At the ML-DFT (r2SCAN) level, hexagonal MgCoLa<sub>3</sub>S<sub>7</sub> [P6<sub>3</sub>] (remark: without LO-TO splitting) shows an ω<sub>max</sub>(Γ) of 377 cm⁻¹.

At the ML-r2SCAN+rVV10 level, amorphous Si<sub>25.7</sub>Al<sub>6.5</sub>Zr<sub>6.1</sub>O<sub>38.2</sub>N<sub>23.4</sub> (remark: a learned potential made the glass) shows an E<sub>form</sub> of -2.31 eV/atom.